The numbers that follow are not calculations or measurements: all are machine-learned estimates of what the specified method would give. Some random noise has been added.

We consider the Mg/Si(111) heterointerface hosting a single oxygen interstitial (remark: an idealized interface), for which the ML-predicted r²SCAN bulk-to-interface segregation energy is -1.8 eV.
With exchange and correlation described by ML-predicted HSE06, the binding energy (positive if they attract) (between neutral defects) for the (Bi_{O} + Cuᵢ) complex in alpha-quartz silicon(IV) oxide (#154) is about 3.6 eV.
Entry for interstitial oxygen at the junction of Fe and Ge(110) (remark: an idealized interface): ML-predicted r²SCAN interface segregation energy (lowest-energy interface site minus semiconductor bulk site) = -0.41 eV.
In the case of the W(110)-on-V-terminated V₃Si(001) interface carrying 9.2 atoms/nm² of titanium (remark: not checked against measurements), the relaxed work of separation from ML-predicted r²SCAN is 5.22 J/m^2.
Within the ML-predicted HSE06 approximation, the binding energy (neutral defects, > 0 is attractive) for the complex formed by an Y-on-Ge substitution and a W interstitial defect in zinc-blende Si0.5Ge0.5 (compositionally ordered alloy) takes the value about 2.1 eV.
